Surrogate-model predictions

tetragonal Mn2Au(001) deposited on delafossite PtCoO2(0001) | surrogate r²SCAN+rVV10 | work of interfacial separation: 5.43 J/m²
body-centered cubic Ta(110) deposited on cubic Cs2SnCl6(111) | surrogate r²SCAN+rVV10 (remark: this method failed a lab check: work of separation) | work of interfacial separation: 1.86 J/m²
K(110)/B-terminated rhenium diboride-structured ReB2(0001) | surrogate r²SCAN+rVV10 (remark: this method has passed no lab check, and failed one on pairs that react) | work of separation (WoS): 1.32 J/m²
Pm-3m VTc(111) on I4/mmm La2BiO2(101) | surrogate r²SCAN+rVV10 | work of interfacial separation: 2.56 J/m²
cubic LaPt2(111) deposited on tetragonal TaRu(110) | surrogate r²SCAN+rVV10 | work of interfacial separation: 3.57 J/m²
Fm-3m PtIn2(110) on Immm RbO(011) | surrogate r²SCAN+rVV10 (remark: this method failed a lab check: work of separation) | work of interfacial separation: 0.48 J/m²
P-62m Pd2Si(10-10) on Pna21 MgGeN2(100) | surrogate r²SCAN+rVV10 (remark: this method failed a lab check: work of separation) | work of interfacial separation: 2.43 J/m²
P42/mnm SnO2(100) on Fm-3m PbTe(100) | surrogate r²SCAN+rVV10 | work of interfacial separation: 0.45 J/m²